Surrogate-model predictions (not first-principles results):

Sr$_5$Nb$_3$O$_{12}$Cl [C2, #5]
functional: ML-r²SCAN
average electron effective mass: 3.2 m_0

NaLiCdTe2 [P3m1], (10-13) surface, from the bulk band edges
functional: ML-r2SCAN+rVV10
E$_{vac}$ − E$_{VBM}$: 4.83 eV